Machine-learning estimates, not calculations

ML-r²SCAN+rVV10 run on Y₄C₅(110)/Ti₂N(111) finished: work of separation (WoS) = 2.9 J/m^2
ML-r²SCAN+rVV10 run on NbAs(001)/GaSb(110) (remark: this method failed a lab check: work of separation) finished: work of separation (WoS) = 2.6 J/m^2
ML-r²SCAN+rVV10 run on PdSi(111)/Fe₃Si(111) finished: work of separation (WoS) = 4 J/m^2
ML-r²SCAN+rVV10 run on AlN(10-10)/Sr₃BiN(110) finished: work of separation (WoS) = 1.3 J/m^2
ML-r²SCAN+rVV10 run on Pt(111)/CaZn₂P₂(0001) (remark: this method failed a lab check: work of separation) finished: work of separation (WoS) = 2.2 J/m^2
ML-r²SCAN+rVV10 run on TiAl(101)/B-terminated VB₂(0001) interface (remark: this method has passed no lab check, and failed one on pairs that react) finished: interfacial cleavage energy = 4.9 J/m^2
ML-r²SCAN+rVV10 run on P63/mmc InSe(0001) on P21/c BaO2H2(001) finished: work of separation (WoS) = 0.3 J/m^2
ML-r²SCAN+rVV10 run on I4/mmm TaNi2(001) on P63/mcm Zr5Si3(10-10) finished: work of separation (WoS) = 4.4 J/m^2
ML-r²SCAN+rVV10 run on Fm-3m CoSi2(110) on P63mc ZnO(11-20) (remark: this method failed a lab check: work of separation) finished: work of separation (WoS) = 2 J/m^2
ML-r²SCAN+rVV10 run on Pm-3n Mo3Si(100) on Fm-3m LiCl(100) (remark: this method failed a lab check: work of separation) finished: work of separation (WoS) = 0.6 J/m^2
ML-r²SCAN+rVV10 run on SrBi₂Ta₂O₉(110)/GdNbO₄(010) finished: work of separation (WoS) = 0.9 J/m^2
ML-r²SCAN+rVV10 run on IrSi(010)/InN(11-20) (remark: this method failed a lab check: work of separation) finished: work of separation (WoS) = 3.7 J/m^2
ML-r²SCAN+rVV10 run on TiC(100)/TiAl(001) finished: work of separation (WoS) = 4.2 J/m^2
ML-r²SCAN+rVV10 run on TmTl(110)/α-W(100) finished: work of separation (WoS) = 3.5 J/m^2
ML-r²SCAN+rVV10 run on Ni₃Si(110)/GaF₃(10-14) (remark: this method failed a lab check: work of separation) finished: work of separation (WoS) = 1.3 J/m^2
ML-r²SCAN+rVV10 run on LaNi₂(111)/Sr₄As₂O(110) (remark: this method failed a lab check: work of separation) finished: work of separation (WoS) = 1.1 J/m^2